These calculated values have been blurred a little, so none is exact.

Method: approximate HSE06+SOC; property: electron barrier from the first layer into the second layer; structure: an In₀.₃₁₂₅Ga₀.₆₈₇₅As₀.₄₃₇₅P₀.₁₂₅Sb₀.₄₃₇₅/Hg₀.₃₇₅Mg₀.₆₂₅Se₀.₈₁₂₅Te₀.₁₈₇₅ heterostructure on a (110) InAs substrate (remark: this method failed a lab check: barrier for electrons); value: about 0.18 eV.
Next is a-Ti₀.₅₀(Si,Ge)0.50/Si₀.₅Ge₀.₅ interface model 10 with Ga_Ge in plane 4 (site 3, first shell of 2 Ge and 2 Si), where approximate HSE06+SOC puts the dopant segregation energy referenced to the bulk at about -0.6 eV.
When a complex of substitutional Na on the Zn site and a Zn vacancy (Na_Zn–V_Zn) in zinc-blende ZnS (remark: Na_Zn–v_Zn can rearrange into a lower defect) is treated with approximate HSE06, the metastable (1-/2-) defect level below the bottom of the conduction band is 1.17 eV.
The (1+/0) defect level above the top of the valence band for a complex of substitutional Cl on the S site and a S vacancy (Cl_S–V_S) in cubic zinc(II) sulfide (remark: the host may rearrange around Cl_S–v_S(0)), according to approximate HSE06, is about 2.65 eV.
Based on approximate r2SCAN, the minimum segregation energy for Pb in W at 650 K is estimated at about -2.66 eV.
If approximate r2SCAN is used for the Ru host with Tc solute at T = 600 K, the resulting minimum segregation energy is about -0.09 eV.
For the metastable (2-/3-) defect level above the top of the valence band of a complex of substitutional In on the Hf site and substitutional Sr on the Hf site (In_Hf–Sr_Hf) in monoclinic hafnium dioxide (P2₁/c, #14), approximate HSE06 yields about 1.53 eV.
With exchange and correlation described by approximate r2SCAN, the GB segregation free energy for Os in Ta at 700 K is about -0.4 eV.
Question: For Sn migration by the vacancy mechanism in ZnTe (F-43m, zinc-blende, on Zn's site, paired with a vacancy of Zn, charge 0), what is the energy of the highest-lying transition state in which the impurity atom moves in approximate HSE06? Answer: about 1.4 eV.
Approximate r²SCAN (VASP, on a learned potential's structure, cutoff ev: 450, mesh ang: 32) segregation energy normalized by the number of defects for a Σ5(310) Ir GB with P_i at site 1: -2.7 eV.
As for vacancy-assisted diffusion of substitutional Zr on Pt sites in platinum (Pt) (Fm3̄m, #225, fcc), the vacancy–solute binding energy (positive values indicate attraction) with approximate r2SCAN comes out at 0.0 eV.
Applied to the tetragonal ZnGeAs₂(110)/cubic YNiBi(110) interface, approximate r²SCAN+rVV10 with HSE06 band edges gives the electron barrier from the substrate into the film as about 0.71 eV.
Here the binding energy of the complex (isolated defects minus complex) for Li_Al⁰ + Li_Al⁰ ⇌ (Li_Al-Li_Al)⁰ for a complex of substitutional Li on the Al site and substitutional Li on the Al site (Li_Al–Li_Al) in w-aluminium nitride (remark: the host may rearrange around Li_Al–Li_Al(0); Li_Al–Li_Al can rearrange into a lower defect) is given by approximate HSE06 as about 1.02 eV.
The short answer is that the approximate r2SCAN (1+/0) defect level above the top of the valence band for a complex of substitutional F on the C site and an interstitial F atom (F_C–Fᵢ) in 4H-carborundum is about 2.0 eV.
[approximate HSE06] The binding energy of the complex (isolated defects minus complex) for C_O⁴⁺ + Si_In¹⁺ ⇌ (C_O-Si_In)⁵⁺ for a complex of substitutional C on the O site and substitutional Si on the In site (C_O–Si_In) in bixbyite indium sesquioxide (Ia3̄, #206) (remark: C_O–Si_In(+5) has rearranged away from the named sites; C_O–Si_In(+5) may not be converged; the host may rearrange around C_O(+4)) is 0.9 eV.
Based on approximate HSE06+SOC, the dopant segregation energy referenced to the bulk for substitutional P on Si site 1 (3 Ni and 4 Si neighbors) in the film of the amorphous Ni₀.₅₀Si₀.₅₀/Si contact (sample 2) is estimated at about -0.47 eV.
